Estimated by a model fitted to DFT

SiC in F-43m, P in interstitial configuration in charge state +1, 3C / ML-r2SCAN / migration barrier: 1.86 eV